Properties predicted by machine learning for known or invented materials (not simulated directly):

| crystal | symmetry | functional | work function [eV] |
|---|---|---|---|
| intermetallic Rh4Sn5 (101) surface | P-4c2 | ML-r2SCAN+rVV10 | 4.60 |